Machine-learning estimates, not calculations

Cu$_{3}$Au(111) coating on N-terminated Ta$_{2}$N(11$\bar{2}$1) by ML-r2SCAN+rVV10 (remark: this method has passed no lab check, and failed one on pairs that react) → work of separation 2 J/m^2
HfW$_{2}$(110) deposited on RuAl(110) by ML-r2SCAN+rVV10 → work of separation 4.9 J/m^2